A fitted model's guesses for materials that may not exist

Zn₆InGa₂ in P4/mmm
functional: ML-r²SCAN
bulk/shear modulus ratio: 4.63